Estimates for ideal, clean interfaces

surrogate r2SCAN+rVV10 run on P-62m TaN(10-10) on Pnma SrH2(011) (remark: this method failed a lab check: work of separation) finished: work of separation = 2.02 J/m²
surrogate r2SCAN+rVV10 run on Ti3AlC(110) with a SrNbO3(100) overlayer finished: work of separation = 2.88 J/m²
surrogate r2SCAN+rVV10 run on film of Pt3Sn(111) on Li-terminated γ-LiAlO2-type LiAlO2(101) (remark: this method failed a lab check: a work of adhesion's change between two substrates) finished: work of separation = 0.76 J/m²
surrogate r2SCAN+rVV10 run on V(110) on N-ended TaN(11−21) (ε-TaN structure) (remark: this method has passed no lab check, and failed one on pairs that react) finished: work of separation = 4.8 J/m²
surrogate r2SCAN+rVV10 run on tetragonal MoO2(100) with an YB4(110) overlayer finished: work of separation = 2.67 J/m²
surrogate r2SCAN+rVV10 run on I4/mcm Nb5Ge3(101) on P21/m HfSe3(10-1) (remark: this method failed a lab check: work of separation) finished: work of separation = 2.55 J/m²
surrogate r2SCAN+rVV10 run on Ta(100) with a TaAs(101) overlayer finished: work of separation = 4.41 J/m²
surrogate r2SCAN+rVV10 run on CaCrO4(110) with a RbSmO2(0001) overlayer finished: work of separation = 0.44 J/m²
surrogate r2SCAN+rVV10 run on VRh3(100) with a Ta(100) overlayer finished: work of separation = 5.01 J/m²
surrogate r2SCAN+rVV10 run on Fd-3m LiZn(100) on Fm-3m Pt(111) finished: work of separation = 3.54 J/m²
surrogate r2SCAN+rVV10 run on Na2Se(110) with a NbIr3(110) overlayer (remark: this method failed a lab check: work of separation) finished: work of separation = 1.63 J/m²
surrogate r2SCAN+rVV10 run on Nb3Pt(100) with a ZrGe2(021) overlayer finished: work of separation = 3.32 J/m²